ML estimates for possibly hypothetical materials.

When LaOI in P4/nmm is calculated with ML-r2SCAN+rVV10 (remark: without LO-TO splitting), the top optical phonon is 450 cm-1.
When Ca$_{2}$LaBiO$_{6}$ in R$\bar{3}$ is calculated with ML-r2SCAN meta-GGA (remark: without LO-TO splitting), the top optical phonon is 625 cm-1.
We ran ML-r2SCAN meta-GGA on GdAl$_{22}$O$_{34}$ in P$\bar{1}$ (remark: without LO-TO splitting) and found that its top optical phonon is 902 cm-1.
When KAlW2O8 in C2/c is calculated with ML-r2SCAN meta-GGA (remark: without LO-TO splitting), the top optical phonon is 1031 cm-1.
We ran ML-r2SCAN meta-GGA on MnIrS$_{3}$ in R$\bar{3}$ (remark: without LO-TO splitting) and found that its top optical phonon is 375 cm-1.
When LiCoF$_{4}$ in I4$_{1}$md is calculated with ML-r2SCAN+U (remark: without LO-TO splitting), the top optical phonon is 618 cm-1.
We ran ML-r2SCAN meta-GGA on CaMg$_{2}$TeO$_{6}$ in R3 (remark: without LO-TO splitting) and found that its top optical phonon is 711 cm-1.
We ran ML-r2SCAN0 on Ba$_{2}$O$_{2}$ in P$\bar{6}$2m (remark: without LO-TO splitting) and found that its top optical phonon is 303 cm-1.
We ran ML-r2SCAN meta-GGA on SrCa$_{2}$O$_{3}$ in I4/mmm (remark: without LO-TO splitting) and found that its top optical phonon is 447 cm-1.
When La$_{3}$Co$_{6}$Re$_{4}$B$_{8}$C$_{3}$ in P$\bar{1}$ is calculated with ML-r2SCAN meta-GGA (remark: without LO-TO splitting), the top optical phonon is 1085 cm-1.
We ran ML-r2SCAN+rVV10 on Rb$_{2}$Ge$_{2}$Se$_{5}$ in I$\bar{4}$2m (remark: without LO-TO splitting) and found that its top optical phonon is 322 cm-1.
When Sr$_{4}$Ca$_{2}$Mg$_{3}$F$_{21}$ in C2/m is calculated with ML-r2SCAN meta-GGA (remark: without LO-TO splitting), the top optical phonon is 504 cm-1.